Compound; Symmetry; Method; Elastic stiffness constant C66 [GPa]
ScWIr6; P4/mmm; ML-r2SCAN; 181.9